Machine-learning estimates, not calculations

When a defect pair of Nb incorporated on the Hf sublattice and an interstitial Be atom (Nb$_\text{Hf}$–Be$_\text{i}$) in monoclinic hafnium dioxide is calculated with ML-estimated DFT-HSE06 (remark: shallow levels aren't counted), the double donor level (1+/2+) above E$_v$ is 3.62 eV. We ran ML-DFT-HSE06 on a defect pair of an interstitial Fe atom and the O self-interstitial (Fe$_\text{i}$–O$_\text{i}$) in α-aluminium oxide [#167] (remark: shallow levels aren't counted) and found that its double donor level (1+/2+) above E$_v$ is 2.78 eV. When a defect pair of Br incorporated on the Si sublattice and S incorporated on the C sublattice (BrSi–SC) in 4H-carborundum [#186] is calculated with estimated DFT-HSE06 (remark: shallow levels aren't counted), the donor level (0/1+) above E$_v$ is 2.61 eV. We ran surrogate DFT-HSE06 on Mn on Ga's site next to interstitial H in beta-Ga2O3 [C2/m] (remark: shallow levels aren't counted) and found that its double donor level (1+/2+) above E$_v$ is 1.24 eV. When a defect pair of Al incorporated on the Si sublattice and the O self-interstitial (Al$_\text{Si}$–O$_\text{i}$) in alpha-quartz silicon dioxide is calculated with ML-DFT-HSE06 (remark: shallow levels aren't counted), the double donor level (1+/2+) above E$_v$ is 0.24 eV. We ran ML-predicted DFT-HSE06 on a defect pair of Mg incorporated on the Zr sublattice and W incorporated on the Zr sublattice (MgZr–WZr) in baddeleyite (zirconium oxide) (remark: shallow levels aren't counted) and found that its transition level (0/2+) above E$_v$ is 0.98 eV.